Note: every value here is a machine-learned estimate of the named method's result; none was calculated or measured. Some random noise has been added.

Modelling an overlayer of In(101) on LaGaO3(120) with 7.4 atoms of boron per square nanometre at the buried interface (remark: this method failed a lab check: a work of adhesion's change between two substrates) with ML-predicted r²SCAN+rVV10, one finds that the work of separation after relaxation is 0.72 J m⁻².
Q: What is the ML-predicted r2SCAN bulk-to-interface segregation energy for the iron interstitial at the Re/Si(001) interface (remark: an idealized interface)? A: -2.3 eV.
The entry for the ScNiSi (relaxed from COD 1523283)/Si(111) interface with one ruthenium atom in an interstitial position (remark: an idealized interface) records the ML-predicted r2SCAN segregation energy (best interface site versus semiconductor bulk, negative values favour pile-up) as -1.26 eV.
Within the ML-predicted r2SCAN approximation, the separation energy per unit area (after relaxation, impurity kept on the side that minimizes the energy) for an overlayer of Cu(001) on MgCO3(10-14) with 0.38 ML of fluorine at the buried interface (remark: not checked against measurements) takes the value 0.8 J m⁻².
With ML-predicted HSE06, the E_b for neutral defects (positive if bound) for a defect pair of substitutional Fe on the Si site and substitutional Co on the Ge site in zinc-blende SiGe (an ordered alloy) is about 0.6 eV.
Property: interstitial trapping energy (energy before capture minus energy after, neutral charge states throughout); system: the defect in Si-I made by adding one molybdenum atom in an interstitial position to a monovacancy with three In substituted in its first shell; ML-predicted HSE06 value: 1.6 eV.
Q: What is the ML-predicted r²SCAN+rVV10 relaxed separation work (lower of the values for leaving the impurity on the film or on the substrate) for an overlayer of CuAu(101) on NaF(001) with 6.4e14 atoms/cm² of hydrogen at the buried interface (remark: this method failed a lab check: a work of adhesion's change between two substrates)? A: about 0.3 J m⁻².
With the ML-predicted r2SCAN functional, the work of separation after relaxation for Cu(001) on V-terminated V2AlC(0001) with a sheet density of 1.3e15 magnesium atoms per cm² where the two meet (remark: not checked against measurements) works out to 2.71 J m⁻².
In this work, the binding energy (positive if they attract) (between neutral defects) for the sodium–cobalt complex (Na<sub>Hf</sub>–Co<sub>i</sub>) in o-HfO<sub>2</sub> (Pca2<sub>1</sub>) at the ML-predicted HSE06 level is about 6.7 eV.
The predicted association energy (positive = bound) for neutral defects for the Ba(Ge)–Br(Si) complex in zinc-blende GeSi (#216, alloy in an ordered configuration), using ML-predicted HSE06, is about 3.43 eV.
With the ML-predicted HSE06 functional, the Eb (neutral pair from neutral constituents, positive means attraction) for the W–Na complex (W_{i}–Na_{Ge}) in zinc-blende SiGe (ordered arrangement of the alloy atoms) works out to 2.1 eV.
For the relaxed film-substrate work of separation for Ni(111) on ZrN(110) with an amount of zirconium equivalent to 0.59 ML where the two meet (remark: this method has passed no lab check, and failed one on pairs that react), the ML-predicted r²SCAN+rVV10 value is about 4.16 J m⁻².
